compound	space group	functional	result
Tb3V2PSe7	P42mc, tetragonal	ML-r²SCAN+rVV10	free-carrier plasma frequency 1.99 eV
CaZr4Rh5	P-4m2, tetragonal	ML-PBEsol	shear modulus G 34.5 GPa